Machine-learned estimates follow: all values approximate what the named method would give, and none is a calculation or measurement. Some random noise has been added.

For F on O's site next to interstitial Hf in rutile GeO2 (P42/mnm), the ML-estimated HSE06 binding energy E$_{b}$ for neutral pair from neutral constituents (> 0 is attractive) is -1.1 eV.
The ML-estimated HSE06 functional places the pairing energy for neutral defects (positive means attraction) for vanadium on Al's site next to interstitial Cu in α-Al2O3 (R-3c) at about 1.82 eV.
The predicted binding energy of the complex (neutral defects, positive = bound) for a pair made of gallium-site iron and the molybdenum interstitial in wurtzite GaN (P6<sub>3</sub>mc, hexagonal), using ML-estimated HSE06, is about 2.9 eV.
In this work, the pair stabilization energy (energy saved by combining two neutral defects into a neutral complex) for one C atom in place of a host Se atom and Sb on the Se sublattice side by side in single-layer MoSe2 at the ML-estimated HSE06 level is about 1.3 eV.
Based on ML-estimated HSE06, the E_b for neutral defects (isolated defects minus complex) for the complex formed by lanthanum-site palladium and a cobalt interstitial (Pd_La–Co_i) in rhombohedral lanthanum aluminate (R-3c) is estimated at about 2.75 eV.
For the Nᵢ–V_Ti pair in rutile (titanium dioxide), the ML-estimated HSE06 E_bind for neutral defects (energy cost of separating the pair) is 4.5 eV.
